ML-HSE06 with spin–orbit coupling predicts that the interface of In0.1875Al0.8125As0.5P0.5 with In0.125Al0.4375Ga0.4375P, (110) orientation, at the in-plane lattice constant of GaAs (remark: this method failed a lab check) has a conduction-band offset (second layer minus the first layer) of 0.06 eV.

ML-HSE06 with spin–orbit coupling predicts that the interface of GaAs1−xPx (x = 0.1875) with AlAs1−xPx (x = 0.0625), (001) orientation, at the in-plane lattice constant of InP (remark: this method failed a lab check) has a conduction-band offset (second layer minus the first layer) of 0.25 eV.